At the ML-r²SCAN level, C17H15BrN2O2 (P-1) shows a r2SCAN gap without the coupling of 2.9 eV.